Estimated by a model fitted to DFT

[estimated HSE06] diamond cubic elemental silicon (space group Fd-3m), defect pair of interstitial vanadium and substitutional F (remark: shallow levels aren't counted): double donor level (+2/+1) above Ev = 0.08 eV
[ML-predicted HSE06] beta-Ga2O3 (space group C2/m), Mn on Ga's site next to interstitial F: complex binding energy (positive means attraction) for EF at the CBM = -0.25 eV